Machine-learning estimates, not calculations

| Crystal | Space group | System | Functional | Remark | Result |
|---|---|---|---|---|---|
| bixbyite Y2O3 | - | Ta_Y-O_i pair | estimated HSE06 | shallow levels aren't counted | ε(-1/-2) above the valence band maximum 5.45 eV |
| rock-salt MgO | - | K_i interstitial paired with an O interstitial | surrogate HSE06 | shallow levels aren't counted | transition level above valence band (+1/-1) 4.04 eV |
| α-SnO | - | As_Sn-Y_Sn pair | ML-predicted HSE06 | shallow levels aren't counted | ε(+2/0) above the valence band maximum 0.21 eV |
| wurtzite BeO | - | 1NN complex of a single Cl atom replacing O with a single O vacancy | ML-estimated HSE06 | shallow levels aren't counted | position of the 0/-1 level above the VBM 7.21 eV |
| zinc-blende BN | - | single Se atom replacing N and As occupying one B site side by side | surrogate HSE06 | shallow levels aren't counted | thermodynamic charge transition level (+3/+1) from the valence band 2.51 eV |
| zinc-blende InP | - | Ga on P's site next to Lu on In's site | ML-predicted HSE06 | shallow levels aren't counted | +4/+2 ionization level above the VBM 0.04 eV |
| monoclinic HfO2 | - | Ba_Hf substitution next to a hafnium atom at an interstitial site | ML-HSE06 | shallow levels aren't counted | thermodynamic charge transition level (-1/-2) from the valence band 5.24 eV |
| wurtzite ZnO | P63mc | single N interstitial immediately neighbouring a single Zn vacancy | surrogate HSE06 | shallow levels aren't counted | +2/+1 ionization level above the VBM 0.55 eV |
| wurtzite AlN | P63mc | Na occupying one Al site adjacent to substitutional C on the N site | surrogate HSE06 | shallow levels aren't counted | position of the +4/+2 level above the VBM 0.89 eV |
| zinc-blende SiGe | F-43m | first-neighbour pair formed by interstitial Be and Ga occupying one Ge site, an ordered alloy | ML-predicted HSE06 | shallow levels aren't counted | transition level above valence band (+1/-1) 0.77 eV |
| bixbyite In2O3 | - | As_In-C_O pair | estimated HSE06 | shallow levels aren't counted | position of the +4/+2 level above the VBM 1.76 eV |
| InGaZnO4 | P2/m | nearest-neighbour configuration of Li at a site normally held by Zn and Ca at a site normally held by Ga, an ordered alloy | ML-estimated HSE06 | shallow levels aren't counted | transition level above valence band (0/-1) 0.7 eV |